Surrogate-model predictions

When Pd(111) on HfO2(001) (Pbca) is calculated with estimated r2SCAN+rVV10 (remark: this method failed a lab check: work of separation), the work of separation is 1.43 J/m2.
When Sr(001) on Ga2O3(0001) (corundum structure) is calculated with estimated r2SCAN+rVV10 (remark: this method failed a lab check: a work of adhesion's change between two substrates), the work of separation is 2.41 J/m2.
When SrBi2O4(100) on AlSb(110) is calculated with estimated r2SCAN+rVV10, the work of separation is 0.89 J/m2.
We ran estimated r2SCAN+rVV10 on Fd-3m LaPt2(110) on Ama2 Sr2GeSe4(100) (remark: this method failed a lab check: work of separation) and found that its work of separation is 1.54 J/m2.
We ran estimated r2SCAN+rVV10 on Sr2B2O5(001) on LiO(11-20) and found that its work of separation is 1.5 J/m2.
We ran estimated r2SCAN+rVV10 on InAs(110) on BaZrO3(100) and found that its work of separation is 0.68 J/m2.
When NiTe2(0001) on MoP(10-11) is calculated with estimated r2SCAN+rVV10, the work of separation is 1.7 J/m2.
When Ta(110) on La2O2Te(102) is calculated with estimated r2SCAN+rVV10 (remark: this method failed a lab check: work of separation), the work of separation is 1.19 J/m2.
We ran estimated r2SCAN+rVV10 on CuBSe2(101) on cubic LaAlO3(110) and found that its work of separation is 1 J/m2.
We ran estimated r2SCAN+rVV10 on Ru2Si(100) on SrMg2Sb2(0001) (remark: this method failed a lab check: work of separation) and found that its work of separation is 2.36 J/m2.
When I4/mmm SrGa4(112) on F-43m GaSb(110) is calculated with estimated r2SCAN+rVV10 (remark: this method failed a lab check: work of separation), the work of separation is 1.02 J/m2.
We ran estimated r2SCAN+rVV10 on NiAl(110) on VN(110) (rock salt structure) (remark: this method has passed no lab check, and failed one on pairs that react) and found that its work of separation is 3.13 J/m2.